hexagonal Ge2 Hf1 (P6₂22, hexagonal) / ML-r²SCAN+rVV10 / bulk modulus 130 GPa
LuW on amorphous Al2O3 / ML-r2SCAN meta-GGA (remark: a learned potential made the glass; this method failed a lab check) / effective work function 3.42 eV
Cd solute in Cu at 450 K / ML-r2SCAN meta-GGA / free energy of segregation to grain boundaries -0.52 eV
tetragonal H4 K1 Mg1 Rb1 (P4₂/nmc, tetragonal) / ML-r2SCAN meta-GGA / mean electron effective mass 0.53 electron masses
CaCd2O3 (P-3m1) / ML-HSE06 hybrid DFT / formation energy -1.74 eV per atom
rhombohedral Ba2 O1 S1 (R-3m, rhombohedral), (10-10) face / ML-r²SCAN+rVV10 / surface energy 0.71 J/m²
rhombohedral Ba1 Cu1 O2 (R32, rhombohedral), temperature: 300 K / ML-r²SCAN+U / isotopically pure lattice thermal conductivity 2.79 W/(m K)
monoclinic Hf2 S3 Ti2 (C2/m, monoclinic) / ML-DFT (PBEsol) / bulk modulus 136 GPa
Th2Rh12As7 (P-3), (3-2-11) surface / ML-r2SCAN meta-GGA / surface energy 1.35 J/m²
TbFe2AlC (Cmcm) / ML-r2SCAN meta-GGA (remark: 4f levels left out) / predicted band gap 0.00 eV
Ga4Fe2Pt3 (Imm2), neutral Fe vacancy, Fe-rich / ML-r2SCAN meta-GGA / formation energy 0.12 eV
tetragonal Al2 Re1 S1 Te5 Tl2 (I4/mcm, tetragonal) / ML-r²SCAN+rVV10 / hole mass 0.79 m_e